Estimates for ideal, clean interfaces

Pm-3m YbPd(110) on P4/mmm MnGa(001) | estimated r²SCAN+rVV10 | W_sep 2.59 J/m²
tetragonal trinickel phosphide (110) grown on tetragonal CoGa3(100) | estimated r²SCAN+rVV10 | W_sep 2.57 J/m²
R-3m KErTe2(10-14) on Fm-3m Li3Sb(110) | estimated r²SCAN+rVV10 | W_sep 0.73 J/m²
full-Heusler Co2FeAl(110) grown on tetragonal zinc silicon arsenide (101) | estimated r²SCAN+rVV10 (remark: this method failed a lab check: work of separation) | W_sep 1.78 J/m²
hexagonal molybdenum phosphide (0001) grown on hexagonal boron nitride (0001) | estimated r²SCAN+rVV10 (remark: this method failed a lab check: work of separation) | W_sep 0.95 J/m²
rhombohedral sodium yttrium sulfide (0001) grown on monoclinic zinc metavanadate (001) | estimated r²SCAN+rVV10 | W_sep 0.35 J/m²
P-3m1 PtTe2(0001) on Pnma Ca2GeO4(101) | estimated r²SCAN+rVV10 (remark: this method failed a lab check: work of separation) | W_sep 0.44 J/m²
cubic zirconium carbide (100) grown on 4H-CdBr2(0001) | estimated r²SCAN+rVV10 (remark: this method failed a lab check: work of separation) | W_sep 0.42 J/m²
orthorhombic AlO2H(100) grown on rhombohedral KSmS2(10-14) | estimated r²SCAN+rVV10 | W_sep 0.52 J/m²
trigonal CaMg2As2(10-11) grown on rhombohedral La2GeI2(0001) | estimated r²SCAN+rVV10 | W_sep 0.29 J/m²
P-Ti3AlC(100) grown on face-centered cubic platinum(111) | estimated r²SCAN+rVV10 | W_sep 5.14 J/m²
Imma BaAg2(011) on P-62m Pt2Ge(11-21) | estimated r²SCAN+rVV10 | W_sep 1.93 J/m²
face-centered cubic palladium(111) grown on rhombohedral bismuth telluride (0001) | estimated r²SCAN+rVV10 (remark: this method failed a lab check: work of separation) | W_sep 1.64 J/m²
rock-salt niobium nitride (100) grown on sodalite-type tetracalcium trialuminate (100) | estimated r²SCAN+rVV10 (remark: this method failed a lab check: work of separation) | W_sep 1.84 J/m²
tetragonal tetrapalladium sulfide (001) grown on rhombohedral Bi2Te2S(0001) | estimated r²SCAN+rVV10 (remark: this method failed a lab check: work of separation) | W_sep 1.45 J/m²
orthorhombic praseodymium scandate (100) grown on tetragonal copper indium diselenide (110) | estimated r²SCAN+rVV10 | W_sep 1.12 J/m²
Pnma HfSi(210) on Fm-3m RbI(100) | estimated r²SCAN+rVV10 (remark: this method failed a lab check: work of separation) | W_sep 0.53 J/m²
cubic titanium nitride (100) grown on rhombohedral copper gallium oxide (01-12) | estimated r²SCAN+rVV10 (remark: this method failed a lab check: work of separation) | W_sep 1.85 J/m²
Pna21 MgSiN2(010) on P2/c YTaO4(001) | estimated r²SCAN+rVV10 | W_sep 2.84 J/m²
titanium dioxide (101) [P4_2/mnm] grown on tetragonal magnesium hydride (101) | estimated r²SCAN+rVV10 | W_sep 2.2 J/m²
tetragonal bismuth oxyiodide (001) grown on cubic cesium bromide (100) | estimated r²SCAN+rVV10 | W_sep 0.15 J/m²
hexagonal niobium gallium carbide (0001) grown on MgCu2-type HfMo2(111) | estimated r²SCAN+rVV10 | W_sep 6.01 J/m²
MgCu2-type YNi2(111) grown on orthorhombic gadolinium aluminate (110) | estimated r²SCAN+rVV10 (remark: this method failed a lab check: work of separation) | W_sep 2.56 J/m²
Pm-3m RuAl(111) on Fm-3m Ag(110) | estimated r²SCAN+rVV10 | W_sep 2.69 J/m²